Estimates, from a fitted model

# ML-estimated shear modulus [GPa]; ML-estimated Debye temperature [kelvin]; ML-estimated Young's modulus [GPa]
Ce0.57Er0.43Ru2: 35 200 99
Fe0.99Ni0.01: 79 460 203
Pd0.4Au0.6: 40 210 114
Hf5Mg4Al: 41 260 103
LiW: 50 290 122
SrLiF3: 47 470 111
Fe0.12Mo0.88: 110 440 309
MnZnMo3S8: 39 330 98
KGdS2O8: 26 360 66
Mn2AlC2: 90 590 227
SnTe0.8Se0.2: 21 200 59
TaPO4: 52 400 134
Ba2Sn: 11 140 27.8
Y9Al3As4Se24: 27 250 68
CaV(SiO3)2: 71 630 171
hexagonal Ir2Ru (space group P63/mmc, #194): 220 460 533
Si0.01Ge0.99: 50 370 116
Zn3Al2Si3O12: 90 680 227
Si6P: 63 580 151
Mn2.43Fe0.47Ca0.12Al1.98Si2.92Ge0.08O12: 100 720 235
calcium arsenide: 25 300 61
Fe0.7Ru0.3: 110 470 284
WN0.0967C0.8703: 260 600 592
Ca2OsH3BrI4: 9 140 23.9
Sr(HO)2: 20 340 48.4
Nb0.06V1.94Si20.2: 73 580 181
ZnTiNi1.92Co0.08Sb2: 51 320 133
Rb2In2Si5O14: 43 460 109
Nb0.7Ti0.3C0.964: 210 830 497
TlCu3F7: 21 270 55
beryllium diphosphide: 66 680 163
Au0.99Al0.01: 26 160 70